Within ML-DFT-r2SCAN, Pd5ZnS (P4/mmm) is found to have a bulk resistivity at room temperature of 28.6 μΩ·cm.

IrAu (P2_1/c) was studied in ML-DFT-r2SCAN, where its formation energy equals 0.18 eV atom⁻¹.

Within ML-DFT-r2SCAN, Sc5Au4In (P-3c1) is found to have a Drude plasma frequency of 3.71 eV.

A dilute Ge solute in Sb (R-3m) was studied in ML-r2SCAN+rVV10, where its solution energy relative to the elemental solute equals 0.27 eV.